None of the values below was calculated or measured; each is a machine-learned estimate of what the named method would yield. Some random noise has been added.

For the interface segregation energy (lowest-energy interface site minus semiconductor bulk site) of nitrogen at an interstitial site at the Si(001) face beneath a layer of Yb (remark: an idealized interface), ML-predicted DFT (r2SCAN) yields -2.7 eV.
The segregation energy (minimum dopant energy over interface sites minus its energy within the semiconductor) for the gallium-on-Si substitution at an interface site in the Nb$_3$Ge/SiGe(110) stack (remark: an idealized interface), according to ML-predicted DFT (r2SCAN), is about -0.34 eV.
Evaluating the solute segregation energy (energy with the dopant at its preferred interface site less that with it in the semiconductor) for phosphorus at a site normally held by Si sitting between the Y$_{0.9}$Hf$_{0.1}$O$_{1.55}$ film and the SiGe$_3$(001) surface (remark: an idealized interface; a learned potential made the glass) with ML-predicted DFT (r2SCAN) gives -0.6 eV.
Modelling the Nb$_3$Rh/Si(001) heterointerface hosting substitutional indium on the Si site (remark: an idealized interface) with ML-predicted DFT (r2SCAN), one finds that the dopant segregation energy (positive if the dopant prefers the semiconductor interior to every interface site) is -1.5 eV.
